Surrogate-model predictions

zinc-blende GaP in F-43m, Fe on Ga's site next to Ge on Ga's site by ML-predicted HSE → E_bind (Fermi level at the conduction band minimum, positive = bound) 0.39 eV
ZnTe in F-43m, W migration by the vacancy mechanism, zinc-blende, on Zn's site, paired with a vacancy of Zn, charge 0 by ML-HSE → migration barrier 1.79 eV
cubic boron arsenide, (Ga_B–N_As) defect complex by ML-estimated HSE → E_bind (Fermi level at the conduction band minimum, positive = bound) 0.78 eV
α-quartz germanium oxide in P3121, (Mg_Ge–Ti_Ge) defect complex by ML-HSE → E_bind (Mg_Ge⁻ + Ti_Ge⁰ → (Mg_Ge-Ti_Ge)⁻, positive = bound) 0.49 eV
boron nitride in F-43m, (C_B–Cu_i) defect complex by ML-HSE (remark: shallow levels aren't counted) → ε(+/2+) − E_v 3.2 eV
zincblende gallium(III) arsenide in F-43m, (Be_Ga–In_Ga) defect complex by ML-estimated HSE → E_bind (Be_Ga⁻ + In_Ga⁰ → (Be_Ga-In_Ga)⁻, positive = bound) 0.02 eV
wurtzite gallium(III) nitride, (F_N–Be_i) defect complex by ML-HSE → E_bind (Fermi level at the conduction band minimum, positive = bound) 1.22 eV
diamond-cubic germanium, (As_Ge–Ni_i) defect complex by ML-predicted HSE → E_bind (neutral defects, positive = bound) -0.01 eV
zincblende zinc(II) selenide, interstitial Pt (Pt_i) diffusion, +2 charge state by estimated r²SCAN → migration barrier 0.83 eV
HfZrO4 in Pc, N on O's site next to interstitial F, an ordered alloy by ML-HSE → E_bind (N_O⁻ + F_i⁻ → (N_O-F_i)²⁻, positive = bound) 0.01 eV
zincblende zinc(II) sulfide in F-43m, (Ca_Zn–H_i) defect complex by surrogate HSE (remark: shallow levels aren't counted) → ε(-/+) − E_v 2.22 eV
rhombohedral lanthanum aluminum oxide, interstitial S (S_i) diffusion, +2 charge state by estimated HSE → migration barrier 1.74 eV